## Ca6 Co2 Zn1 in P4$_{2}$/mnm, interstitial calcium diffusion, path: the easiest
ML-r2SCAN on a learned potential's paths results
migration energy: 0.1 eV

## K2Ag2HfS4 in Fddd, Ag migration by the vacancy mechanism, charge: 1, path: the easiest
ML-r2SCAN on a learned potential's paths results
migration energy: 0.7 eV

## Na1 Pu1 S1 Se1 in R3m, sodium vacancy diffusion, ion charge: 1, path: the easiest
ML-r2SCAN on a learned potential's paths results
migration energy: 0.6 eV

## BTO in R3m, barium vacancy diffusion, ion charge: 2, path: the easiest
ML-r2SCAN on a learned potential's paths results
migration energy: 4.4 eV

## Mg3 Se1 Zn1 in Pm$\bar{3}$m, interstitial zinc diffusion, path: the easiest
ML-r2SCAN on a learned potential's paths results
migration energy: 0.3 eV

## RaFe2S4 in I4/m, Fe migration by the vacancy mechanism, charge: 2, path: the easiest
ML-HSE06 on a learned potential's paths results
migration energy: 1.2 eV

## Mg2Sn in Fm-3m, Sn migration by the interstitial mechanism, path: the easiest
ML-HSE06 on a learned potential's paths results
migration energy: 1.1 eV

## iron monoboride in Pnma, interstitial boron diffusion, path: the easiest
ML-r2SCAN on a learned potential's paths results
migration energy: 1.1 eV

## Fe1 O3 V1 in R3c, oxygen vacancy diffusion, path: the easiest
ML-r2SCAN+U on a learned potential's paths results
migration energy: 0.9 eV

## In2 Mg1 O6 Sn1 in P2$_{1}$, interstitial magnesium diffusion, ion charge: 2, path: the easiest
ML-r2SCAN on a learned potential's paths results
migration energy: 1.5 eV

## CsMgCl$_{3}$·6H$_{2}$O in C2/c, hydrogen vacancy diffusion, ion charge: -1, path: the easiest
ML-HSE06 on a learned potential's paths results
migration energy: 0.4 eV

## Co1 Cu1 in Pm$\bar{3}$m, interstitial copper diffusion, path: the easiest
ML-r2SCAN on a learned potential's paths results
migration energy: 0.1 eV

## Ca1 O2 Zn1 in R$\bar{3}$m, interstitial zinc diffusion, ion charge: 1, path: the easiest
ML-HSE06 on a learned potential's paths results
migration energy: 0.4 eV

## Ag2 La7 Si14 Y1 in Cm, interstitial silicon diffusion, path: the easiest
ML-r2SCAN on a learned potential's paths results
migration energy: 0.8 eV

## CuMn(PO4)2 in P21/m, O migration by the interstitial mechanism, path: the easiest
ML-r2SCAN+U on a learned potential's paths results
migration energy: 0.8 eV

## Co3Si in Pmmn, Co migration by the interstitial mechanism, path: the easiest
ML-r2SCAN on a learned potential's paths results
migration energy: 0.5 eV

## BaRuO4 in P2/c, O migration by the vacancy mechanism, charge: -2, path: the easiest
ML-r2SCAN on a learned potential's paths results
migration energy: 0.6 eV

## Bi1 H2 Np1 O6 in P$\bar{1}$, interstitial bismuth diffusion, ion charge: 2, path: the easiest
ML-HSE06 on a learned potential's paths results
migration energy: 0.7 eV

## Al5 Cl4 Cu5 Te6 in Ibca, interstitial copper diffusion, ion charge: 1, path: the easiest
ML-HSE06 on a learned potential's paths results
migration energy: 0.3 eV

## Li2 S4 Sc1 Y1 in P2/m, interstitial scandium diffusion, ion charge: 2, path: the easiest
ML-HSE06 on a learned potential's paths results
migration energy: 1.4 eV

## cadmium metavanadate in P$\bar{1}$, cadmium vacancy diffusion, ion charge: 2, path: the easiest
ML-HSE06 on a learned potential's paths results
migration energy: 1.1 eV

## B16 Hf1 Sc7 in P6/mmm, hafnium vacancy diffusion, path: the easiest
ML-r2SCAN on a learned potential's paths results
migration energy: 4.8 eV

## Cr2 Mg1 O6 in Amm2, magnesium vacancy diffusion, ion charge: 2, path: the easiest
ML-HSE06 on a learned potential's paths results
migration energy: 1.3 eV

## Y2N in Fd-3m, Y migration by the vacancy mechanism, path: the easiest
ML-r2SCAN on a learned potential's paths results
migration energy: 1.5 eV

## As3 Ni1 in Pm$\bar{3}$m, arsenic vacancy diffusion, path: the easiest
ML-r2SCAN on a learned potential's paths results
migration energy: 0.6 eV

## La1 N5 Zr3 in Cmcm, zirconium vacancy diffusion, ion charge: 3, path: the easiest
ML-r2SCAN on a learned potential's paths results
migration energy: 2.5 eV

## Ag1 O2 in Pa$\bar{3}$, interstitial silver diffusion, path: the easiest
ML-r2SCAN on a learned potential's paths results
migration energy: 0.2 eV

## Bi4 P1 Y5 in I4/m, yttrium vacancy diffusion, ion charge: 3, path: the easiest
ML-r2SCAN+rVV10 on a learned potential's paths results
migration energy: 1.9 eV

## Cu5 O1 Si3 in P6$_{3}$/mcm, oxygen vacancy diffusion, path: the easiest
ML-r2SCAN on a learned potential's paths results
migration energy: 1.2 eV

## orthorhombic perovskite yttrium scandate, oxygen vacancy diffusion, ion charge: -2, path: the easiest
ML-HSE06 on a learned potential's paths results
migration energy: 0.5 eV

## C8 Ca7 Nb16 Ru1 in Pmmn, interstitial carbon diffusion, path: the easiest
ML-r2SCAN on a learned potential's paths results
migration energy: 1.5 eV

## nickel(II) titanate in Pnma, nickel vacancy diffusion, ion charge: 2, path: the easiest
ML-r2SCAN on a learned potential's paths results
migration energy: 1.8 eV